Estimated by a model fitted to DFT

Formula	Theory	Remark	Result
PbS(100) covered by Lu$_{2}$Si$_{2}$O$_{7}$(010)	surrogate r2SCAN+rVV10	-	ideal work of separation (W$_{sep}$) 1.1 J/m²
P4132 Mo3Al2C(100) on Pna21 BeSiN2(010)	surrogate r2SCAN+rVV10	this method failed a lab check: work of separation	ideal work of separation (W$_{sep}$) 2.8 J/m²
AlAs(111)A covered by cubic CdS(111)A	surrogate r2SCAN+rVV10	-	ideal work of separation (W$_{sep}$) 1.4 J/m²
IrO$_{2}$(100) covered by Ni$_{2}$Ge(101)	surrogate r2SCAN+rVV10	-	ideal work of separation (W$_{sep}$) 2.3 J/m²
Fm-3m ThGe(100) on P4/mmm FePt(100)	surrogate r2SCAN+rVV10	-	ideal work of separation (W$_{sep}$) 3.4 J/m²
YbIn(100) covered by FeAl$_{3}$Si$_{2}$(001)	surrogate r2SCAN+rVV10	-	ideal work of separation (W$_{sep}$) 2.4 J/m²
AgTcO$_{4}$(001) covered by CaTiO$_{3}$(100)	surrogate r2SCAN+rVV10	-	ideal work of separation (W$_{sep}$) 0.9 J/m²
R-3m As(0001) on Cmcm FeAl6(111)	surrogate r2SCAN+rVV10	-	ideal work of separation (W$_{sep}$) 0.9 J/m²
Sr$_{3}$Ti$_{2}$O$_{7}$(001) covered by Pd$_{7}$Se$_{2}$(001)	surrogate r2SCAN+rVV10	this method failed a lab check: work of separation	ideal work of separation (W$_{sep}$) 1.2 J/m²
CaNb$_{2}$O$_{6}$(010) covered by LaZn(110)	surrogate r2SCAN+rVV10	this method failed a lab check: work of separation	ideal work of separation (W$_{sep}$) 1.8 J/m²
Ta-terminated TaN(0001) (tungsten carbide structure)/Sc(0001) interface	surrogate r2SCAN+rVV10	this method has passed no lab check, and failed one on pairs that react	separation work 4.2 J/m²
C2/c V2Se9(110) on Pnnm InS(101)	surrogate r2SCAN+rVV10	-	ideal work of separation (W$_{sep}$) 0.4 J/m²
MgF$_{2}$(110) covered by TlCl(110)	surrogate r2SCAN+rVV10	-	ideal work of separation (W$_{sep}$) 0.5 J/m²
NiGe(101) covered by HfN(100)	surrogate r2SCAN+rVV10	-	ideal work of separation (W$_{sep}$) 2.8 J/m²
Hf$_{3}$Ge(100) covered by YbHg(110)	surrogate r2SCAN+rVV10	-	ideal work of separation (W$_{sep}$) 2.4 J/m²
P63mc GaN(11-20) on Pcca BiGaO3(010)	surrogate r2SCAN+rVV10	-	ideal work of separation (W$_{sep}$) 0.7 J/m²
SrAl$_{4}$O$_{7}$(001) covered by NaMgAs(001)	surrogate r2SCAN+rVV10	-	ideal work of separation (W$_{sep}$) 0.6 J/m²
orthorhombic BaTiO$_{3}$(100) covered by SnWO$_{4}$(010)	surrogate r2SCAN+rVV10	-	ideal work of separation (W$_{sep}$) 0.4 J/m²
Zr$_{2}$Ni(110) covered by Na(110)	surrogate r2SCAN+rVV10	-	ideal work of separation (W$_{sep}$) 1.2 J/m²
Cmcm NiB(111) on I41/amd YSi2(103)	surrogate r2SCAN+rVV10	-	ideal work of separation (W$_{sep}$) 2 J/m²
Pm-3m ScPt(110) on Pnnm Ti2Se(110)	surrogate r2SCAN+rVV10	-	ideal work of separation (W$_{sep}$) 2.6 J/m²
Rb$_{3}$AuO(100) covered by YGa$_{2}$(10-11)	surrogate r2SCAN+rVV10	this method failed a lab check: work of separation	ideal work of separation (W$_{sep}$) 0.9 J/m²
PdHg(110) covered by Sn(110)	surrogate r2SCAN+rVV10	-	ideal work of separation (W$_{sep}$) 1.7 J/m²
Cu$_{2}$MgSiS$_{4}$(010) covered by Nb$_{3}$Au(111)	surrogate r2SCAN+rVV10	this method failed a lab check: work of separation	ideal work of separation (W$_{sep}$) 1.9 J/m²